Learned estimates of DFT results (not simulated directly).

EuZn2Sn2 [R3m]; ML-DFT (r2SCAN); DOS at the Fermi level 0.27 per eV per atom